Estimates from a network trained on simulations for possibly hypothetical materials (not first-principles results):

At the ML-r2SCANh level, CdZn3Sr16O20 [P4/mcc, #124] shows a total (electronic + ionic) dielectric constant of 18.0.

According to ML-r2SCAN and r2SCAN+rVV10, SmLiSe2 [R-3m, #166] has a total (electronic + ionic) dielectric constant of 20.4.

At the ML-r2SCAN and HSE06 level, Si6ReO12 [R-3] shows a total (electronic + ionic) dielectric constant of 5.05.

At the ML-r2SCAN and HSE06 level, Cd2SrAs2 [I4/mmm, #139] shows a total (electronic + ionic) dielectric constant of 29.9.